Learned estimates of DFT results for materials that may not exist (not simulated directly):

With ML-r2SCAN, we obtain for the (001) surface of Li3Ba2NbN4 (space group C2/c) (from the bulk band edges) an ionization potential (IP) of 2.95 eV.
With ML-r2SCAN, we obtain for CaBe₂₄Fe₃AsPd₂₂ (space group P3̄m1) a plasma frequency of 3.23 eV.